compound	symmetry	functional	static dielectric constant
TiHfO4	Cmmm	ML-r2SCANh	96
MnGeOTe	P21/m	ML-r2SCAN+rVV10	24.2
KCl	Fm-3m	ML-r2SCAN and r2SCAN+rVV10	4.51
Zn4InSbPN7	Amm2	ML-r²SCAN	13.3